Crystal	Space group	Theory	Phonon-limited resistivity at 300 K [μΩ cm]
CaNbSn2P3	Fm-3m	ML-DFT (PBEsol)	60